monolayer HfS2 on Td-WTe2 by ML-r²SCAN+rVV10 → unrelaxed work of adhesion 0.3 J/m²
monoclinic In3Co2BO9 (space group C2/m) by ML-DFT-r2SCAN → lattice contribution to the thermal conductivity at 300 K (directional average, single isotope per element, r2SCAN + BTE) 10 W/m-K
a-Si-La-Ti-O (cation ratio Si:La:Ti = 68:20:12) by ML-r²SCAN+rVV10 (remark: a learned potential made the glass) → formation energy E_f -3.2 eV/atom
bilayer FeCl2 by ML-r²SCAN+rVV10 (remark: this method failed a lab check) → ideal work of separation 0.21 J/m²
orthorhombic MgZr2Sn (space group Cmcm) by ML-DFT-r2SCAN → compression modulus 81 GPa
monoclinic HfMnPd2Rh2Pb4 (space group Cm) by ML-DFT-r2SCAN → estimated bandgap energy 0.0 eV
monoclinic Y4Sc8As6Se9 (space group C2/m) by ML-DFT-r2SCAN → compression modulus 65 GPa
CaHfSi3O9 (space group P-6c2), Ca migration by the interstitial mechanism, charge: 2, path: the easiest by ML-HSE06 on a learned potential's paths → migration energy 2.2 eV
Mg2SeS (space group P63/mmc), at 300 K by ML-r²SCAN+rVV10 → isotopically pure lattice thermal conductivity 6 W/m-K
crystalline WTaN2 in contact with HfO2 by ML-DFT-r2SCAN (remark: a learned potential made the glass; this method failed a lab check) → WF_eff 4.6 eV
InxAl1−xAs (x = 0.6875)–InAs0.25P0.4375Sb0.3125 heterointerface grown on InP(110) by ML-HSE06 + spin-orbit coupling (remark: this method failed a lab check) → valence band offset of In0.6875Al0.3125As with respect to InAs0.25P0.4375Sb0.3125 -0.5 eV
monoclinic Ca3B6O11F2 (space group P2_1) by ML-DFT-r2SCAN → ε_∞ 2.7
HfPd6Cu5 (space group Cmmm) by ML-DFT-r2SCAN → ω_p 4.5 eV
Ca5V3O13 (space group P-6) by ML-r²SCAN+rVV10 → compression modulus 76 GPa
Ba0.5Pb0.5Hf0.25Sn0.75O3/SrZrO3 on KNbO3(001) by an ML model of a dielectric-dependent hybrid + spin-orbit coupling (remark: this method failed a lab check) → valence band offset of Ba0.5Pb0.5Hf0.25Sn0.75O3 with respect to SrZrO3 0.6 eV
Mg2Ga7P3O20 (space group P43) by ML-DFT-r2SCAN → heat of formation -2.3 eV/atom